Estimated by a model fitted to DFT

## monoclinic HfO2 (space group P21/c), complex of substitutional Sc on the Hf sublattice and interstitial Co
surrogate HSE06 results
complex binding energy for total charge 0: 0.48 eV

## copper oxide (Cu2O) (space group Pn-3m, #224), diffusion of interstitial vanadium, cuprite, q = +5
estimated r²SCAN results
migration barrier: 1.02 eV

## anatase TiO2, nearest-neighbour pair of the As_Ti substitutional defect and substitutional Cu on the Ti site
estimated HSE06 results
binding energy for As_Ti(-1) + Cu_Ti(-3) → As_Ti–Cu_Ti(-4): 0.04 eV

## cassiterite (SnO2), Be substituting for Sn adjacent to one C atom in place of a host O atom
surrogate HSE06 results
association energy for Be_Sn(-1) + C_O(+6) → Be_Sn–C_O(+5): 5.1 eV

## SiGe, ordered as zinc blende (the real alloy is random), bismuth at a silicon site beside substitutional boron on the silicon sublattice
ML-estimated HSE06 results
neutral complex dissociation energy: 1.51 eV

## 4H-SiC, P replacing a C atom paired with the C vacancy
ML-predicted HSE06 results
fixed-charge binding energy for P_C(+1) + v_C(+2) → P_C–v_C(+3): -0.5 eV

## sphalerite (ZnS), Te on S's site next to interstitial Li
ML-predicted HSE06 results
remark: shallow levels aren't counted
location of ε(+1/0) above the valence band edge: 3.31 eV

## bulk hexagonal BN, C on N's site next to Si on N's site
ML-predicted HSE06 results
binding energy (positive if they attract) (Fermi level at the valence band's top): 1.55 eV